| Crystal | Theory | Remark | Ideal work of separation (W$_{sep}$) [J/m^2] |
|---|---|---|---|
| Ir(001) coating on tugarinovite-structured MoO$_2$(010) | ML-r2SCAN+rVV10 | this method failed a lab check | 2.32 |
| Re(0001) coating on rhombohedral MoB2-structured MoB$_2$(01−12) | ML-r2SCAN+rVV10 | this method failed a lab check | 4.33 |
| Ti(0001) coating on N-terminated antiperovskite-structured Ti$_3$AlN(111) | ML-r2SCAN+rVV10 | this method failed a lab check | 4.77 |
| RuAl(110) on TaSi2(0001) (C40 structure) | ML-r2SCAN+rVV10 | this method failed a lab check | 4.71 |